Approximate values: calculated results with some random noise added.

Next is Be3Ta in contact with a-HfO2 (remark: a learned potential made the glass), where approximate r²SCAN puts the work per unit area to separate the interface without relaxation at about 3.5 J m-2.
According to approximate r²SCAN, the work per unit area to separate the interface without relaxation for crystalline TiZrC2 in contact with a-Al2O3, with 4.5 interfacial O atoms per nm² (remark: a learned potential made the glass) equals 3.19 J m-2.
As for 1L-α-In2Se3 (octahedral In down) in contact with NiTe2, the energy per unit area to separate the interface into unrelaxed slabs with approximate r2SCAN+rVV10 comes out at about 0.85 J m-2.
For monolayer SnS2 on Al(100) (remark: the sheet didn't stay whole), we find the approximate r2SCAN+rVV10 energy per unit area to separate the interface into unrelaxed slabs to be about 7.2 J m-2.
What does approximate r²SCAN give for the work per unit area to separate the interface without relaxation of Zr3Fe in contact with a-HfO2 (remark: a learned potential made the glass)? about 3.27 J m-2.
Property: work per unit area to separate the interface without relaxation; system: NiW on amorphous SiO2 (remark: a learned potential made the glass); approximate r²SCAN value: about 1.0 J m-2.
For reference, the approximate r²SCAN work per unit area to separate the interface without relaxation for largely disordered PbTa in contact with a-HfO2, with 2 interfacial O atoms per nm² (remark: a learned potential made the glass) is 1.59 J m-2.
